Estimated by a model fitted to DFT

Compound  Symmetry  System  Method  E_bind (> 0 is attractive) for (La_Ga-Na_Ga)[2−] from La_Ga[0] + Na_Ga[2−] [eV]
CuAu-I ordered In0.5Ga0.5As  P-4m2  La–Na defect pair (La_Ga–Na_Ga), ordered alloy  ML-estimated HSE06  -0.02